Estimates for ideal, clean interfaces

| Crystal | Functional | Remark | W_sep [J/m2] |
|---|---|---|---|
| Fd-3m ScNi2(111) on Pm-3m LaPd3(110) | ML-estimated r2SCAN+rVV10 | - | 3.7 |
| delafossite PtCoO2(0001) with a D0a TaNi3(001) overlayer | ML-estimated r2SCAN+rVV10 | - | 5.8 |
| cubic K2PdCl6(110) with a C15 NdPt2(110) overlayer | ML-estimated r2SCAN+rVV10 | this method failed a lab check: work of separation | 2 |
| orthorhombic SrCaGe(001) with a hexagonal Zn(10-10) overlayer | ML-estimated r2SCAN+rVV10 | this method failed a lab check: work of separation | 1.3 |
| pyrochlore Gd2Sn2O7(110) with a cubic Ta3Al2C(110) overlayer | ML-estimated r2SCAN+rVV10 | this method failed a lab check: work of separation | 2.1 |
| cubic Rb2PtCl6(111) with a fcc Pb(111) overlayer | ML-estimated r2SCAN+rVV10 | this method failed a lab check: work of separation | 0.4 |
| tetragonal MgF2(110) with an orthorhombic LaCrO3(100) overlayer | ML-estimated r2SCAN+rVV10 | - | 0.9 |
| A15 Nb3Au(111) with an A15 Nb3Te(111) overlayer | ML-estimated r2SCAN+rVV10 | - | 4.6 |
| fluorite-type PrH2(111) with a tetragonal NbAs(103) overlayer | ML-estimated r2SCAN+rVV10 | - | 1.8 |
| monoclinic Ga2O3(100) with a tetragonal Sr2Nb5O9(001) overlayer | ML-estimated r2SCAN+rVV10 | this method failed a lab check: work of separation | 1.6 |
| Fe(110) coating on WB(112) (α-MoB type) | ML-estimated r2SCAN+rVV10 | this method has passed no lab check, and failed one on pairs that react | 4.6 |
| cubic CoAl(110) with a hexagonal La(0001) overlayer | ML-estimated r2SCAN+rVV10 | - | 2.9 |